ML estimates for possibly hypothetical materials (not calculations)

With ML-r²SCAN+rVV10 with HSE06 band edges, we obtain for a Sb substitutional on Si (SbSi) in Cu2CdSiTe2Se2 (space group Fmm2) (remark: further charges may be stable) a transition level above valence band (0/-1) of 0.90 eV.
Calculations on the ZrSe2 monolayer/TaSe2 interface with ML-r²SCAN+rVV10 with HSE06 band edges (remark: this method failed a lab check) yield an electron barrier of 0.64 eV.